Estimated by a model fitted to DFT

When Fd-3m LiGa(111) on P63/mmc VP(10-10) is calculated with ML-estimated r²SCAN+rVV10, the work of separation is 1.24 J/m². When MoC (10-10) [P-6m2] deposited on CuAl2 (110) [I4/mcm] is calculated with ML-estimated r²SCAN+rVV10, the work of separation is 3.61 J/m². We ran ML-estimated r²SCAN+rVV10 on Mg3Sb2 (0001) [P-3m1] deposited on LaAlO3 (110) [Pm-3m] and found that its work of separation is 1.25 J/m². We ran ML-estimated r²SCAN+rVV10 on HfSi2 (010) [Cmcm] deposited on PdCu3 (111) [Pm-3m] and found that its work of separation is 3.42 J/m². We ran ML-estimated r²SCAN+rVV10 on ScSb (100) [Fm-3m] deposited on Bi2Se3 (0001) [R-3m] (remark: this method failed a lab check: work of separation) and found that its work of separation is 0.28 J/m². When Mo2GaC (0001) [P6_3/mmc] deposited on YB12 (111) [Fm-3m] is calculated with ML-estimated r²SCAN+rVV10, the work of separation is 7.31 J/m². We ran ML-estimated r²SCAN+rVV10 on P63/mmc Zr3Al3C5(0001) on I-42d CdSnAs2(110) (remark: this method failed a lab check: work of separation) and found that its work of separation is 1.73 J/m². When P63/mmc Hf(10-11) on R-3 SbI3(0001) is calculated with ML-estimated r²SCAN+rVV10 (remark: this method failed a lab check: work of separation), the work of separation is 1.73 J/m². When P6/mmm YCu5(10-10) on P-62m TaN(10-10) is calculated with ML-estimated r²SCAN+rVV10, the work of separation is 4.15 J/m². We ran ML-estimated r²SCAN+rVV10 on Ir2Si (100) [Pnma] deposited on Co2MnGa (110) [Fm-3m] and found that its work of separation is 4.13 J/m². We ran ML-estimated r²SCAN+rVV10 on NbSe2 (0001) [P6_3/mmc] deposited on BaS3 (100) [P-42_1m] (remark: this method failed a lab check: work of separation) and found that its work of separation is 0.32 J/m². We ran ML-estimated r²SCAN+rVV10 on La2BiO2 (101) [I4/mmm] deposited on Al (111) [Fm-3m] and found that its work of separation is 1.24 J/m².